The material of interest, NbScV, has an ML-estimated elastic constant C11 of 149 GPa.

The material of interest, LaCo4Sb12 (space group Im-3), has an ML-estimated elastic constant C11 of 178 GPa.